Machine-learning estimates, not calculations

At the ML-r2SCAN+rVV10 level, hexagonal Sm(0001) grown on cubic ZrMo2(111) shows a work of separation of 3.67 J/m². According to ML-r2SCAN+rVV10, tetragonal Pt3Ge(112) grown on Cu3Au-type NbIr3(100) has a work of separation of 4.53 J/m². At the ML-r2SCAN+rVV10 level, Zr(0001) on YB-ended YB2(11−21) (aluminium diboride structure) (remark: this method has passed no lab check, and failed one on pairs that react) shows a work of separation of 3.47 J/m². At the ML-r2SCAN+rVV10 level, cubic SrPd2(111) grown on monoclinic NbSb2(10-1) shows a work of separation of 1.85 J/m². At the ML-r2SCAN+rVV10 level, Tl(0001) on a TiC(110) (rock salt type) substrate (remark: this method has passed no lab check, and failed one on pairs that react) shows a work of separation of 1.78 J/m². According to ML-r2SCAN+rVV10, Cmcm VB(010) on Cmcm TaB(001) has a work of separation of 5.54 J/m². At the ML-r2SCAN+rVV10 level, tetragonal Ta2Ni(211) grown on tetragonal FePt(001) shows a work of separation of 5.98 J/m². According to ML-r2SCAN+rVV10, rhombohedral B13C2(01-12) grown on monoclinic HfZrO4(10-2) [ferroelectric hafnia (210)] (remark: this method failed a lab check: work of separation) has a work of separation of 3.19 J/m². According to ML-r2SCAN+rVV10, hexagonal Ti2InN(0001) grown on tetragonal Ir3Si(101) has a work of separation of 6.33 J/m². At the ML-r2SCAN+rVV10 level, cubic YIr2(111) grown on hexagonal C(0001) shows a work of separation of 1.24 J/m². According to ML-r2SCAN+rVV10, cubic Ni3Ge(110) grown on t-ZrO2(001) (remark: this method failed a lab check: work of separation) has a work of separation of 1.85 J/m². According to ML-r2SCAN+rVV10, orthorhombic PdSi(011) grown on rutile-type IrO2(101) has a work of separation of 2.82 J/m². At the ML-r2SCAN+rVV10 level, R-3m HgIn(01-12) on Pm-3m YPd3(110) shows a work of separation of 2.73 J/m². According to ML-r2SCAN+rVV10, monoclinic Cu6Sn5(110) grown on hexagonal Mg(10-11) has a work of separation of 1.77 J/m². According to ML-r2SCAN+rVV10, Ni(111) on a MgCO3(10−14) (calcite type) substrate (remark: this method failed a lab check: a work of adhesion's change between two substrates) has a work of separation of 0.66 J/m². According to ML-r2SCAN+rVV10, P63/mmc TaS2(0001) on Pnnm FeSe2(010) (remark: this method failed a lab check: work of separation) has a work of separation of 0.39 J/m². According to ML-r2SCAN+rVV10, rhombohedral Bi3Se4(0001) grown on D019 Ti3Al(10-10) has a work of separation of 2.92 J/m². According to ML-r2SCAN+rVV10, hexagonal BaAg5(0001) grown on cubic SrZrO3(100) (remark: this method failed a lab check: work of separation) has a work of separation of 1.02 J/m². According to ML-r2SCAN+rVV10, cubic CoSi2(111) grown on fcc Cu(110) has a work of separation of 3.1 J/m². According to ML-r2SCAN+rVV10, rhombohedral KLaTe2(0001) grown on cubic Rb2Se(111) has a work of separation of 0.37 J/m². At the ML-r2SCAN+rVV10 level, C11b TaNi2(112) grown on orthorhombic CaSO4(010) (remark: this method failed a lab check: work of separation) shows a work of separation of 0.82 J/m². According to ML-r2SCAN+rVV10, orthorhombic Cu3Sn(021) grown on TiSi2(001) [Cmcm] has a work of separation of 2.31 J/m². At the ML-r2SCAN+rVV10 level, hexagonal Nb2GaC(0001) grown on monoclinic V2O5(001) (remark: this method failed a lab check: work of separation) shows a work of separation of 3.97 J/m². According to ML-r2SCAN+rVV10, Fddd TiGe2(111) on Fm-3m BaTe(100) (remark: this method failed a lab check: work of separation) has a work of separation of 0.55 J/m². At the ML-r2SCAN+rVV10 level, Fd-3m HfMo2(110) on Fd-3m YPt2(110) shows a work of separation of 4.7 J/m². According to ML-r2SCAN+rVV10, orthorhombic PtSi(011) grown on bct In(101) has a work of separation of 1.63 J/m². According to ML-r2SCAN+rVV10, Pnma Co2Si(100) on P63/mmc Tl(10-10) has a work of separation of 2.25 J/m². At the ML-r2SCAN+rVV10 level, tetragonal Hf3Si2(111) grown on cubic MgPd(100) shows a work of separation of 3.71 J/m². At the ML-r2SCAN+rVV10 level, TiAl(101) on a LaInO3(010) (orthorhombic perovskite type) substrate (remark: this method failed a lab check: a work of adhesion's change between two substrates) shows a work of separation of 3.27 J/m². According to ML-r2SCAN+rVV10, La(111) on a Ti-terminated Ti5Si3(10−11) (Mn5Si3 type) substrate (remark: this method has passed no lab check, and failed one on pairs that react) has a work of separation of 2.6 J/m². At the ML-r2SCAN+rVV10 level, GdFeO3-type SrRuO3(010) grown on tetragonal Ba2OTe(001) (remark: this method failed a lab check: work of separation) shows a work of separation of 0.88 J/m². At the ML-r2SCAN+rVV10 level, rhombohedral Ni3S2(21-31) grown on monoclinic TiO(001) shows a work of separation of 2.31 J/m².